Within ML-HSE06, the (001) facet of CaSn2O3 in Pnma (from the bulk band edges) is found to have an IP of 5.06 eV.
Within ML-r2SCAN, YIrCuSi2 in I-4m2 is found to have an estimated E_gap of 0.00 eV.